Neural-network predictions.

We ran ML-r2SCAN+rVV10 on the cubic LuNiSb(110)/cubic InP(110) interface (remark: this method failed a lab check) and found that its W_sep is 1.7 J m⁻².